ML-r2SCAN gives non-crystalline Ta17.3Si12.3Sc3.7O53.4N13.3 (remark: a learned potential made the glass) an estimated bandgap with tail states of 2.84 eV.
ML-HSE06 predicts that amorphous Sc33Sb23Te29S15 (remark: a learned potential made the glass) has an estimated band gap excluding tail states of 1.97 eV.
ML-HSE06 gives non-crystalline Si15.8Sc13.8Y9.8O47.9N12.7 (remark: a learned potential made the glass) an estimated bandgap with tail states of 4.39 eV.
ML-HSE06 gives amorphous Y53Sb43Ti4 oxynitride with 23% N (remark: a learned potential made the glass) an estimated bandgap with tail states of 3.23 eV.
ML-r2SCAN predicts that amorphous Al43La28Sc16Si13 oxide (remark: a learned potential made the glass) has an estimated bandgap with tail states of 4.26 eV.
ML-HSE06 gives amorphous Si65Y20Sc15 oxide (remark: a learned potential made the glass) an estimated bandgap with tail states of 5.79 eV.
ML-r2SCAN predicts that non-crystalline Al32Ta3.5Sc3.1O61.4 (remark: a learned potential made the glass) has an estimated bandgap with tail states of 4.05 eV.
ML-HSE06 gives non-crystalline GeSbTe (atomic ratio Ge:Sb:Te = 29:22:49) (remark: a learned potential made the glass) an estimated band gap excluding tail states of 1.19 eV.